Estimated by a model fitted to DFT

Compound & Method & Remark & Result \\
\hline
LaSb(100)/Nd(0001) & estimated r2SCAN+rVV10 & - & ideal work of separation (W$_{sep}$) 1.44 J m-2 \\
Cmcm ZrGe2(001) on Pnna BiNbO4(010) & estimated r2SCAN+rVV10 & this method failed a lab check: work of separation & ideal work of separation (W$_{sep}$) 0.67 J m-2 \\
Cmce Bi2TeO6(010) on Fm-3m Mg2Si(111) & estimated r2SCAN+rVV10 & - & ideal work of separation (W$_{sep}$) 1.84 J m-2 \\
Au(111) coating on NbN(110) & estimated r2SCAN+rVV10 & this method has passed no lab check, and failed one on pairs that react & separation work 2.66 J m-2 \\
LaRh(010)/Ca$_{2}$Ge(001) & estimated r2SCAN+rVV10 & this method failed a lab check: work of separation & ideal work of separation (W$_{sep}$) 1.13 J m-2 \\
AcH$_{2}$(110)/AgInS$_{2}$(101) & estimated r2SCAN+rVV10 & this method failed a lab check: work of separation & ideal work of separation (W$_{sep}$) 1.84 J m-2 \\
ScNi$_{2}$(110)/ZrB$_{2}$(0001) & estimated r2SCAN+rVV10 & - & ideal work of separation (W$_{sep}$) 5.35 J m-2 \\
NbP(103)/Ti$_{2}$InN(10$\bar{1}$0) & estimated r2SCAN+rVV10 & - & ideal work of separation (W$_{sep}$) 1.94 J m-2 \\